## Hf3TiMn2GaW3 (P4/nmm)
ML-DFT (r2SCAN) results
largest spin moment within a sphere: 2.81 μB

## BaCu$_{2}$VO$_{5}$ (#19)
ML-DFT (r2SCAN) results
largest spin moment within a sphere: 0.64 μB

## Ta$_{3}$Ti$_{6}$V$_{4}$Ga$_{6}$Ru (#127)
ML-DFT (r2SCAN) results
largest spin moment within a sphere: 1.50 μB

## Al$_{6}$Ga$_{4}$Cu$_{5}$Ir$_{5}$ (#123)
ML-DFT (r2SCAN) results
largest spin moment within a sphere: 0.35 μB